## Cd₀.₇₅Mg₀.₂₅S/In₀.₅Al₀.₅As on a (110) InP substrate
ML-HSE06 with spin–orbit coupling results
remark: this method failed a lab check
VBO (Cd₀.₇₅Mg₀.₂₅S relative to In₀.₅Al₀.₅As): -1.41 eV

## (SiO₂)₀.₆₂(ZrO₂)₀.₂₃(ZnO)₀.₁₅ glass
ML-r2SCAN+rVV10 results
remark: a learned potential made the glass
modulus of elasticity: 74 GPa

## BP(110)/Cu₂ZnGeS₄(110) heterostructure
ML-r2SCAN+rVV10 with HSE06 band edges results
VBO (BP relative to Cu₂ZnGeS₄): 0.16 eV

## Zn₂NBr [P3m1, #156]
ML-r2SCAN results
heat of formation: -0.43 eV per atom

## Ti14Sn2O3 [P21]
ML-HSE06 results
predicted E_gap: 0.00 eV

## VCoSi/BP(110) Schottky junction
ML-r2SCAN results
interfacial energy: 2.30 J/m²

## Lu₄SbTeBr₄ [P2/m, #10]
ML-r2SCAN results
G: 11.3 GPa

## Mg₅₆W₈C₁₂H₂₄ glass (at.%, 1.770 g/cc)
ML-r2SCAN+rVV10 results
remark: a learned potential made the glass
modulus of elasticity: 53 GPa

## InTaO₄(110)/GaSb(110) heterostructure
ML-r2SCAN+rVV10 with HSE06 band edges results
VBO (InTaO₄ relative to GaSb): -3.64 eV

## Au₂NiCu₂Ga₃Sc₂ [C2/m, #12]
ML-r2SCAN results
bare plasma frequency ω_pl: 4.32 eV

## ordered In₀.₅Al₀.₅P [R3m, #160], neutral phosphorus vacancy, phosphorus chemical potential at its upper limit
ML-r2SCAN results
E_form: 2.92 eV

## NpNa₂Br₆ [Fm-3m, #225]
ML-r2SCAN+rVV10 results
effective mass of electrons: 9.9 m_e